crystal & symmetry & case & method & remark & ionization energy [eV] \\
\hline
As1 Li1 Zn1 & P4/nmm & (101) face & ML-r2SCAN+rVV10 & - & 3.53 \\
N2 Sb2 Se6 & P21/c & (10-1) face & ML-r2SCAN & - & 5.47 \\
Ce2MnSe4 & P21 & (111) surface & ML-r2SCAN & - & 4.46 \\
O8 Tl2 Zr3 & P-1 & (001) face & ML-r2SCAN & - & 5.90 \\
Al1 Ge2 P1 & R3m & (0001) face & ML-r2SCAN & - & 4.91 \\
B3 In1 P4 & I-42m & (001) face & ML-r2SCAN & - & 5.11 \\
Ge1 Sb1 Te3 & R-3 & (0001) face & ML-r2SCAN & - & 5.00 \\
Ca2 Cd1 O3 & P-1 & (010) face & ML-r2SCAN & - & 4.41 \\
As2 Ca1 Mn2 & P-3m1 & (10-11) face & ML-r2SCAN & - & 3.78 \\
NiPtS3 & R3c & (11-20) surface & ML-r2SCAN+rVV10 & - & 5.79 \\
Al1 N1 & P63mc & (10-11) face & ML-r2SCAN+rVV10 & - & 5.42 \\
Mn1 O4 Tb1 & I41/amd & (114) face & ML-r2SCAN+U+rVV10 & 4f levels left out & 6.44 \\